Ga3PO7 (11-20)/SrSiO3 (10-1) heterointerface
functional: ML-r2SCAN+rVV10 with HSE06 band edges
CBM of Ga3PO7 relative to SrSiO3: -1.22 eV

Fm-3m CaS(100) on R-3c AlF3(10-14)
functional: ML-r2SCAN+rVV10 with HSE06 band edges
CBM of CaS relative to AlF3: -1.30 eV

I-42d AgAlS2(101) on R-3 SbI3(0001)
functional: ML-r2SCAN+rVV10 with HSE06 band edges
CBM of AgAlS2 relative to SbI3: 1.22 eV

P-4m2 AlGaAs2(001) [zincblende (100)] on Pnnm FeSe2(010)
functional: ML-r2SCAN+rVV10 with HSE06 band edges
CBM of AlGaAs2 relative to FeSe2: -0.12 eV

WS2 (0001)/Si (110) heterointerface, fit 2
functional: ML-r2SCAN+rVV10 with HSE06 band edges
CBM of WS2 relative to Si: 0.41 eV

CuAlS2 (110)/Ca2Si (100) heterointerface
functional: ML-r2SCAN+rVV10 with HSE06 band edges
CBM of CuAlS2 relative to Ca2Si: 0.76 eV

KLaO2 (10-14)/rhombohedral GeTe (11-20) heterointerface
functional: ML-r2SCAN+rVV10 with HSE06 band edges
CBM of KLaO2 relative to GeTe: 2.40 eV

Fm-3m AgCl(100) on Pm-3m SrTiO3(100)
functional: ML-r2SCAN+rVV10 with HSE06 band edges
CBM of AgCl relative to SrTiO3: 0.18 eV